Machine-learning estimates, not calculations

ML-predicted HSE06 predicts that a F_O substitution paired with La substituting for Hf in polar orthorhombic HfO2 (remark: shallow levels aren't counted) has a thermodynamic charge transition level (+2/+1) from the valence band of 0.42 eV.